1. AcOF (Pnma), at 300 K: ML-r²SCAN κ$_{lat}$ without phonon-isotope scattering 4 W m⁻¹ K⁻¹
2. LaPt$_{2}$/diamond(001) Schottky contact: ML-r2SCAN with HSE06 band edges (remark: this method failed a lab check) Schottky barrier height for electrons 4.2 eV
3. CuMg$_{14}$BS$_{16}$ (Cm, monoclinic): ML-r²SCAN shear elastic modulus 25 GPa
4. Sb$_{2}$SeS$_{2}$ (R$\bar{3}$m, rhombohedral), (0001) surface plane: ML-r2SCAN+rVV10 ionisation energy 6.0 eV